These calculated values have been blurred a little, so none is exact

{"formula": "β-Si3N4", "case": "O_N-V_N complex", "xc": "approximate HSE06", "remark": "the host may rearrange around O_N–v_N(-3); the host may rearrange around O_N–v_N(-4); O_N–v_N(-4) may not be converged", "charge transition level (-3/-4) below the conduction band minimum [eV]": 0.71}
{"formula": "sinoite (Si2N2O)", "case": "complex of F substituting for O and a missing O atom", "xc": "approximate HSE06", "energy of the -1/-2 transition below the conduction band bottom [eV]": 0.64}
{"formula": "HfZrO4", "sg": "Pc", "case": "1NN complex of Al substituting for Hf with the Ta-on-Hf substitution, an ordered alloy", "xc": "approximate HSE06", "remark": "some electrons of Al_Hf–Ta_Hf(-4) may be the host's own; Al_Hf–Ta_Hf(-4) may not be converged; some electrons of Al_Hf–Ta_Hf(-5) may be the host's own; Al_Hf–Ta_Hf(-5) may not be converged", "-4/-5 level below the conduction band minimum [eV]": 0.41}
{"formula": "diamond cubic Si", "sg": "Fd-3m", "case": "Au on Si's site next to Ge on Si's site", "xc": "approximate HSE06", "+1/0 transition level relative to the CBM (downward) [eV]": 0.83}
{"formula": "2H-WSe2", "sg": "P63/mmc", "case": "V_Se-V_Se complex", "xc": "approximate HSE06", "0/-1 transition level relative to the CBM (downward) [eV]": 0.47}
{"formula": "β-Ga2O3", "sg": "C2/m", "case": "nitrogen substituting for oxygen beside substitutional hafnium on the gallium sublattice", "xc": "approximate HSE06", "transition level below conduction band (+3/+2) [eV]": 3.7}
{"formula": "monoclinic ZrO2", "case": "nearest-neighbor pair of titanium substituting for zirconium and a Si_Zr substitution", "xc": "approximate HSE06", "remark": "the host may rearrange around Si_Zr–Ti_Zr(+2)", "E_C − ε(+2/+1) [eV]": 5.15}
{"formula": "4H-SiC", "case": "Al_Si-V_Si complex", "xc": "approximate HSE06", "remark": "Al_Si–v_Si(-1) can rearrange into a lower defect; Al_Si–v_Si can rearrange into a lower defect", "distance of the -1/-2 level below the conduction band [eV]": 1.53}
{"formula": "rhombohedral LaAlO3", "case": "F occupying one O site adjacent to the La vacancy", "xc": "approximate HSE06", "transition level below conduction band (-1/-2) [eV]": 4.8}
{"formula": "polar orthorhombic HfO2", "case": "Sr atom occupying a Hf site next to the O vacancy", "xc": "approximate HSE06", "-2/-4 level below the conduction band minimum [eV]": 0.88}
{"formula": "zinc-blende SiGe", "case": "C on Si's site next to a vacancy of Si, an ordered alloy", "xc": "approximate HSE06", "remark": "C_Si–v_Si(-2) can rearrange into a lower defect; C_Si–v_Si can rearrange into a lower defect", "-1/-2 thermodynamic level below the CBM [eV]": -0.1}
{"formula": "quartz (SiO2)", "sg": "P3221", "case": "nearest-neighbor pair of a Cu_i interstitial and C at an O site", "xc": "approximate HSE06", "remark": "the host may rearrange around C_O–Cu_i(-3); C_O–Cu_i(-3) may not be converged", "-1/-3 transition level relative to the CBM (downward) [eV]": 0.18}